Approximate values from a learned model for materials that may not exist (not simulated directly).

Compound; Symmetry; System; Method; Remark; Result
triclinic CoZr6B; No. 2; neutral boron vacancy, in the boron-rich limit; ML-DFT-r2SCAN; -; energy of formation 1.7 eV
tetragonal Zr2Pd; No. 139; -; ML-DFT-r2SCAN; -; intrinsic resistivity at 300 K 21 μΩ cm
ZnCdPd2Au8; C2/m; -; ML-DFT-r2SCAN; -; formation enthalpy -0.2 eV per atom
a-SiO2/a-HfO2 interface with Cs–Ca oxide interlayer (cation ratio 75:25); -; -; ML-DFT-r2SCAN; "a learned potential made the glass; this method failed a lab check; the HfO2 is largely crystalline"; gate threshold voltage shift -1.98 V
monoclinic Ni2PdCu5; No. 12; -; ML-DFT-r2SCAN; -; predicted energy gap 0.0 eV
orthorhombic BaMgTiCdO5; No. 44; -; ML-DFT-r2SCAN; -; mh 1.7 mₑ
C2/c GdNbO4(010)/R-3m RbLaO2(10-14) heterojunction, coincidence cell 2; -; -; ML-r2SCAN+rVV10 with HSE06 band edges; 4f levels left out; valence band discontinuity ΔEv (positive if higher in the film) -1.5 eV
orthorhombic NCrAl2; No. 63; (010) face; ML-DFT-r2SCAN; -; work function φ 3.7 eV
In0.375Al0.625P/GaAs on InP(001); -; -; ML-HSE06+SOC; this method failed a lab check; valence band discontinuity ΔEv (positive if higher in the first layer) -0.7 eV
a-Al2O3/AgMg interface, with 2 O/nm² at the interface; -; -; ML-DFT-r2SCAN; a learned potential made the glass; rigid work of separation 2.6 J/m^2
orthorhombic ZnBe2Te3; No. 36; -; ML-r2SCAN+rVV10; -; shear modulus G 36 GPa
orthorhombic CsRbS; No. 62; neutral sulfur vacancy, in the sulfur-rich limit; ML-r2SCAN+rVV10; -; energy of formation 4.7 eV
rhombohedral Bi2PoS; No. 166; -; ML-HSE06 with spin-orbit coupling; -; predicted energy gap 0.0 eV
Cmcm InI(111)/Ibam Ba2ZnAs2(010) heterojunction; -; -; ML-r2SCAN+rVV10 with HSE06 band edges; -; valence band discontinuity ΔEv (positive if higher in the film) -0.4 eV
antifluorite-type Na2O(111)–Cu(001) interface; -; -; ML-r2SCAN+rVV10; this method failed a lab check; separation work 0.5 J/m^2
a-Sb0.45Se0.41Te0.1Ge0.04; -; -; ML-r2SCAN+D3; a learned potential made the glass; E_form -0.1 eV per atom
Mn4Be3Cu2Si5SeO17; P-1; -; ML-r2SCAN+U; without LO-TO splitting; highest Γ-point phonon frequency 1077 cm⁻¹
interface of In0.1875Al0.8125Sb with AlAs0.5P0.5 grown on GaSb(001); -; -; ML-HSE06+SOC; this method failed a lab check; conduction band discontinuity ΔEc (positive if higher in the second layer) -0.8 eV
LiBePS4; I-4; -; ML-DFT-r2SCAN; -; directionally averaged lattice thermal conductivity κl at 300 K for a monoisotopic composition (Peierls–Boltzmann equation, r2SCAN) 8 W m-1 K-1
monoclinic Cs3CeO4(OH)2·3H2O; No. 15; -; ML-DFT-r2SCAN; -; formation enthalpy -1.6 eV per atom
a-Zn0.63Si0.2In0.09W0.08O1.41; -; -; ML-r2SCAN+rVV10; a learned potential made the glass; Young's modulus 83 GPa
interface of LaSc0.5Lu0.5O3 with YLuO3 grown on BaSn0.5Ge0.5O3(001); -; -; an ML model of a dielectric-dependent hybrid+SOC; this method failed a lab check; conduction band discontinuity ΔEc (positive if higher in the second layer) 0.1 eV
VSb2 on Ge(110); -; -; ML-DFT-r2SCAN; -; specific interface energy γi 0.8 J/m^2
monoclinic K3Ba4Ac3Si3Te3Se13; No. 11; -; ML-DFT-HSE06; -; high-frequency relative permittivity 5.3